Estimates for ideal, clean interfaces

## Pm-3m ScPt(110) on P4/mbm Ta3B2(100)
estimated r2SCAN+rVV10 results
work of separation: 3.46 J/m2

## I4/mmm WSi2(101) on I4/mmm Hf3Te2(001)
estimated r2SCAN+rVV10 results
work of separation: 0.45 J/m2

## AgMg(110)/BaO(001)
estimated r2SCAN+rVV10 results
remark: this method failed a lab check: a work of adhesion's change between two substrates
work of separation: 0.84 J/m2

## cubic Nb₃Pt(110)/orthorhombic BeSiN₂(010) interface
estimated r2SCAN+rVV10 results
remark: this method failed a lab check: work of separation
work of separation: 3.06 J/m2

## Pm-3m HfRu(100) on Fm-3m SrCl2(110)
estimated r2SCAN+rVV10 results
remark: this method failed a lab check: work of separation
work of separation: 0.95 J/m2

## cubic ZrRu(110)/cubic ScNi₂(110) interface
estimated r2SCAN+rVV10 results
work of separation: 3.9 J/m2

## P-6m2 MoP(0001) on R-3c Ga2O3(01-12)
estimated r2SCAN+rVV10 results
remark: this method failed a lab check: work of separation
work of separation: 2.93 J/m2

## orthorhombic PtGe₂(110)/tetragonal Pb₂ZrTiO₆(100) [perovskite (110)] interface
estimated r2SCAN+rVV10 results
remark: this method failed a lab check: work of separation
work of separation: 1.25 J/m2

## hexagonal Zn(0001)/cubic AlSb(100) interface
estimated r2SCAN+rVV10 results
remark: this method failed a lab check: work of separation
work of separation: 1.04 J/m2

## Os(0001) on BeAl2O4(101) (olivine structure)
estimated r2SCAN+rVV10 results
remark: this method failed a lab check: a work of adhesion's change between two substrates
work of separation: 1.39 J/m2

## tetragonal NbAs(001)/tetragonal TaRu(110) interface
estimated r2SCAN+rVV10 results
work of separation: 5.11 J/m2

## hexagonal Ti(10-11)/monoclinic TaSe₃(10-2) interface
estimated r2SCAN+rVV10 results
work of separation: 2.9 J/m2

## In(101)/Sc-ended ScB₂(0001)
estimated r2SCAN+rVV10 results
remark: this method has passed no lab check, and failed one on pairs that react
work of separation: 2.34 J/m2

## tetragonal IrO₂(100)/orthorhombic Pt₂Ge₃(100) interface
estimated r2SCAN+rVV10 results
work of separation: 2.71 J/m2

## Cu₃Au(111)/NbN(110)
estimated r2SCAN+rVV10 results
remark: this method has passed no lab check, and failed one on pairs that react
work of separation: 2.85 J/m2

## Pm-3m TbHg(100) on P4/mmm NbIr(110)
estimated r2SCAN+rVV10 results
work of separation: 3.5 J/m2

## Pnma PtSi(101) on Im-3m V(111)
estimated r2SCAN+rVV10 results
work of separation: 4.63 J/m2

## tetragonal RuO₂(110)/trigonal PtSe₂(0001) interface
estimated r2SCAN+rVV10 results
work of separation: 0.64 J/m2

## cubic TaIr₃(111)/cubic CuAu₃(100) interface
estimated r2SCAN+rVV10 results
work of separation: 3.84 J/m2

## cubic LaMg₂(111)/tetragonal Hf₂Ge(112) interface
estimated r2SCAN+rVV10 results
work of separation: 2.57 J/m2

## orthorhombic VB(111)/trigonal AgScSe₂(0001) interface
estimated r2SCAN+rVV10 results
remark: this method failed a lab check: work of separation
work of separation: 1.37 J/m2

## Pm-3m TiRu(100) on Cmc21 Rb2Se3(010)
estimated r2SCAN+rVV10 results
remark: this method failed a lab check: work of separation
work of separation: 2.18 J/m2

## hexagonal MnAs(10-10)/tetragonal PbTiO₃(210) interface
estimated r2SCAN+rVV10 results
remark: this method failed a lab check: work of separation
work of separation: 0.97 J/m2

## cubic Co₂MnSi(211)/tetragonal Mo₃B₂(100) interface
estimated r2SCAN+rVV10 results
work of separation: 4.06 J/m2